Estimates, from a fitted model

For each compound: ML-estimated band gap [eV]; ML-estimated highest phonon frequency [cm⁻¹]; ML-estimated Young's modulus [GPa]; ML-estimated volume per atom [Å³]
BaK2C2O6 is 6.00, 1384, 39.2, 15.3
SrSi6O8 is 3.80, 1047, 106, 14.1
MoBi2ZnO7 is 2.90, 882, 84, 14.3
La3.4Tm0.6Ge3S6O6 is 3.46, 690, 91, 18.9
Ba0.05Eu0.95O is 1.15, 244, 133, 17.4
NiHN is 1.92, 2318, 148, 8.1
Cs3P5Pt2S18 is 2.02, 612, 21.0, 27
Rb1.6Cs2.4Cu3Bi9S17 is 0.67, 313, 47.9, 27
Na2.55Ag0.45BaPbN3 is 1.12, 705, 64, 18.5
Sc2CBr2 is 1.13, 591, 69, 20
Ge0.6TePb0.4 is 0.47, 159, 39.2, 30
CuIn0.87Al0.13Se2 is 1.14, 310, 60, 24
ScLi3Br6 is 4.34, 318, 28.1, 25
Ga4Zn5MgS12 is 3.45, 422, 74, 21
FeSr3S4Cl is 1.56, 385, 60, 25
SrNa2SiS4 [#122] is 4.36, 529, 45.2, 23
InNaP2S6 is 2.61, 596, 33.2, 23
Mo2Lu2O7 [#227] is 0.33, 732, 213, 11.9
K4Cd0.02Zn0.98As2 is 1.36, 320, 19.3, 37
Si4As4Ir is 1.38, 459, 167, 18.7
Cu2ZnSnSe3.96S0.04 is 1.01, 258, 67, 23
CdGa1.4Sc0.6Se4 is 2.31, 304, 49.4, 26
OsCoO3 is 0.59, 651, 196, 10.2
TbV0.95P0.05O4 is 3.59, 899, 135, 13.5